Within ML-r2SCAN with HSE06 band edges, a Sb-for-Sn substitution (Sb_Sn) in Sr2SnO4 [Cmce, No. 64] (remark: further charges may be stable) is found to have a charge-state transition level (+1/0) referenced to the VBM of 4.21 eV. Within ML-r2SCAN with HSE06 band edges, a P-for-Y substitution (P_Y) in K3YSi2O7 [P63/mcm, No. 193] (remark: further charges may be stable) is found to have a charge-state transition level (+1/0) referenced to the VBM of 2.89 eV.